Estimated by a model fitted to DFT

| Formula | Space group | Case | Functional | Remark | Result |
|---|---|---|---|---|---|
| monoclinic HfO2 | P21/c | arsenic–fluorine complex (AsO–FO) | ML-estimated HSE06 | shallow levels aren't counted | (+3/+4) CTL above the VBM 1.86 eV |
| Si | - | copper–gallium complex (CuSi–GaSi) | ML-HSE06 | shallow levels aren't counted | (-2/-1) CTL above the VBM 0.96 eV |
| 4H-SiC | P63mc | Bi on C's site next to interstitial F | ML-estimated HSE06 | shallow levels aren't counted | (-2/0) CTL above the VBM 3.04 eV |
| α-Al2O3 | R-3c | tantalum–tellurium complex (TaAl–TeO) | surrogate HSE06 | shallow levels aren't counted | (0/+1) CTL above the VBM 5.69 eV |
| GaN | - | cadmium–strontium complex (CdGa–SrGa) | ML-estimated HSE06 | shallow levels aren't counted | (-2/-1) CTL above the VBM 1.39 eV |
| AlN | - | beryllium–carbon complex (Be_Al–C_i) | ML-HSE06 | shallow levels aren't counted | (0/+1) CTL above the VBM 2.71 eV |
| monoclinic ZrO2 | - | sulfur–chlorine complex (S_O–Cl_i) | surrogate HSE06 | shallow levels aren't counted | (+3/+5) CTL above the VBM 1.21 eV |
| alpha-quartz SiO2 | P3221 | sodium–oxygen complex (Na_Si–O_i) | ML-predicted HSE06 | shallow levels aren't counted | (-3/-2) CTL above the VBM 4.98 eV |
| beta-Si3N4 | - | lutetium–strontium complex (LuSi–SrSi) | surrogate HSE06 | shallow levels aren't counted | (-3/-2) CTL above the VBM 2.94 eV |